Approximate values from a learned model.

Calculations on NbCr4Sn in F-43m, No. 216 with ML-r2SCAN meta-GGA yield a plasma frequency ω_p of 3.83 eV.

With ML-r2SCAN meta-GGA, we obtain for Sr4Ir3C5 in I422, No. 97 a plasma frequency ω_p of 2.23 eV.

Calculations on Ba6Pd2Cu in C2/m, No. 12 with ML-r²SCAN+rVV10 yield a plasma frequency ω_p of 2.19 eV.

With ML-r2SCAN meta-GGA, we obtain for ordered Zr0.2Ti0.8Ru in P4/mmm, No. 123 a plasma frequency ω_p of 4.16 eV.